Machine-learning estimates, not calculations

GaP in F-43m, Re migration by the vacancy mechanism, zinc-blende, on Ga's site, paired with a vacancy of Ga, charge +1
functional: ML-predicted r²SCAN
migration barrier: 2.47 eV